Calculated results with some random noise added

With approximate r2SCAN, we obtain for mobile interstitial Ni carrying total charge 0 in AlN [P63mc] (wurtzite) a migration enthalpy (within the (0 0 1) plane) of 0.5 eV. With approximate HSE06, we obtain for the W_Hf-V_O pair in monoclinic HfO2 [P21/c] a transition level for 0/-1 relative to the VBM of 4.71 eV. With approximate HSE06, we obtain for the first-neighbour pair formed by one C atom in place of a host Si atom and In occupying one Si site in c-Si a binding energy at E_F = the conduction band's bottom of 0.66 eV. Calculations on a complex of a vacant O site and a H_i interstitial in Hf0.5Zr0.5O2 in hafnia's polar orthorhombic form, with Hf and Zr in alternate (001) planes with approximate HSE06 yield a thermodynamic charge transition level (-1/-2) from the valence band of 5.19 eV.